Surrogate-model predictions

- K3P(0001) on Ge2ON2(110): ML-predicted r2SCAN+rVV10 work of separation 1.6 J/m^2
- Fm-3m Mg2Ge(111) on Pnma LaYO3(110): ML-predicted r2SCAN+rVV10 work of separation 1.2 J/m^2
- ThNi2(10-10) on Ti2N(110): ML-predicted r2SCAN+rVV10 work of separation 5.2 J/m^2
- Os(0001) on Y2Si2O7(111) (thortveitite structure): ML-predicted r2SCAN+rVV10 (remark: this method failed a lab check: a work of adhesion's change between two substrates) work of separation 1 J/m^2
- Pmmn Cu3Al(001) on P-6m2 ZrTe(11-20): ML-predicted r2SCAN+rVV10 work of separation 1.8 J/m^2
- Fm-3m ThN(100) on C2/m MnPS3(001): ML-predicted r2SCAN+rVV10 (remark: this method failed a lab check: work of separation) work of separation 1.4 J/m^2
- Fm-3m ScS(100) on P63/mmc La(0001): ML-predicted r2SCAN+rVV10 work of separation 1.3 J/m^2
- P42/nmc ZrO2(001) on R-3m Bi2Se3(0001): ML-predicted r2SCAN+rVV10 work of separation 0.3 J/m^2
- LaVO4(001) on RuSb2(010): ML-predicted r2SCAN+rVV10 work of separation 0.4 J/m^2
- ZnSe(110) on BaZrN2(001): ML-predicted r2SCAN+rVV10 work of separation 0.6 J/m^2
- fcc Co(110) on cubic La(110): ML-predicted r2SCAN+rVV10 work of separation 3.6 J/m^2
- ScSb(100) on TiN(100): ML-predicted r2SCAN+rVV10 work of separation 1.2 J/m^2
- P6/mmm AlB2(10-12) on I41/amd GdVO4(110): ML-predicted r2SCAN+rVV10 (remark: this method failed a lab check: work of separation) work of separation 1.3 J/m^2
- Pb(001)/NbO(110) interface: ML-predicted r2SCAN+rVV10 (remark: this method has passed no lab check, and failed one on pairs that react) work of separation 1.8 J/m^2
- BaHI(001) on CaF2(111): ML-predicted r2SCAN+rVV10 work of separation 0.2 J/m^2
- AuBr(001) on Sr4As2O(001): ML-predicted r2SCAN+rVV10 work of separation 0.4 J/m^2
- LaRh2(111) on ilmenite-type CaSnO3(0001): ML-predicted r2SCAN+rVV10 (remark: this method failed a lab check: work of separation) work of separation 1.9 J/m^2
- Sb(0001)/TiN(001) interface: ML-predicted r2SCAN+rVV10 (remark: this method has passed no lab check, and failed one on pairs that react) work of separation 0.7 J/m^2
- TiGe2(010) on ZrSiSe(001): ML-predicted r2SCAN+rVV10 work of separation 0.6 J/m^2
- Be(0001) on MnSb(10-10): ML-predicted r2SCAN+rVV10 work of separation 1.8 J/m^2
- RbBr(100) on MgNb2O6(010): ML-predicted r2SCAN+rVV10 work of separation 0.6 J/m^2
- IrGe4(0001) on TbTe(100): ML-predicted r2SCAN+rVV10 work of separation 1.4 J/m^2
- Pnma Ni2Si(100) on P21/c La2SiO5(100): ML-predicted r2SCAN+rVV10 (remark: this method failed a lab check: work of separation) work of separation 1.6 J/m^2
- CrB4(100) on RuO2(101): ML-predicted r2SCAN+rVV10 work of separation 3.5 J/m^2
- monoclinic BiVO4(11-1) on trigonal La2O3(0001): ML-predicted r2SCAN+rVV10 work of separation 0.7 J/m^2
- TaIr3(110) on SrTl(111): ML-predicted r2SCAN+rVV10 work of separation 3 J/m^2
- Cmcm Zr3AlN(010) on Pa-3 CuS2(110): ML-predicted r2SCAN+rVV10 work of separation 5.3 J/m^2
- MgB2(10-11) on PbSe(110): ML-predicted r2SCAN+rVV10 (remark: this method failed a lab check: work of separation) work of separation 1.3 J/m^2
- Fd-3m YRh2(110) on Fm-3m NaCl(110): ML-predicted r2SCAN+rVV10 (remark: this method failed a lab check: work of separation) work of separation 0.8 J/m^2
- W2C(010) on GeF2(101): ML-predicted r2SCAN+rVV10 (remark: this method failed a lab check: work of separation) work of separation 2.2 J/m^2
- P4/mmm MnPt(001) on I4/mmm Pt2Si(101): ML-predicted r2SCAN+rVV10 work of separation 3.4 J/m^2
- HoMg(110) on BaAg5(10-10): ML-predicted r2SCAN+rVV10 work of separation 2 J/m^2